Predictions of a model fitted to DFT for possibly hypothetical materials (not simulated directly).

Compound & Method & Remark & Electron barrier [eV] \\
\hline
InGaAs2(001)/CrB interface & ML-r²SCAN with HSE06 band edges & this method failed a lab check & -0.1 \\
LaPd3 on AlGaAs2(110) & ML-r²SCAN with HSE06 band edges & this method failed a lab check & 1.0 \\
Si(001)/ErBi interface & ML-r²SCAN with HSE06 band edges & this method failed a lab check; 4f levels left out & 0.3 \\
Ge(110)/RhBi interface & ML-r²SCAN with HSE06 band edges & this method failed a lab check & 0.7 \\
AlGaN2(10-10)/BaGe6 interface & ML-r²SCAN with HSE06 band edges & this method failed a lab check & 1.5 \\
Hf5Ga3 on diamond(111) & ML-r²SCAN with HSE06 band edges & this method failed a lab check & 4.1 \\
CdS(10-10)/TiSb interface & ML-r²SCAN with HSE06 band edges & this method failed a lab check & 0.0 \\
Nb6C5 on AlGaAs2(001) & ML-r²SCAN with HSE06 band edges & this method failed a lab check & 0.7 \\
ScNi on Cd2SeTe(110) & ML-r²SCAN with HSE06 band edges & this method failed a lab check & -0.4 \\
3C-SiC(110)/YSe interface & ML-r²SCAN with HSE06 band edges & this method failed a lab check & 0.9 \\
InGaAs2(001)/PtIn2 interface & ML-r²SCAN with HSE06 band edges & this method failed a lab check & 0.1 \\
6H-SiC(000-1)/TaNi2Ga interface & ML-r²SCAN with HSE06 band edges & this method failed a lab check & 1.1 \\